# Machine-learning estimates for real and hypothetical materials (not simulated directly)

ML-DFT (r2SCAN) run on VW5Ti6 (No. 71) finished: estimated electronic band gap = 0.0 eV
ML-r²SCAN with HSE06's shift run on amorphous germanium-selenium-sulfur (48 at.% Ge, 36 at.% Se and 16 at.% S) (remark: a learned potential made the glass; this method failed a lab check) finished: estimated Tauc-plot optical bandgap = 0.9 eV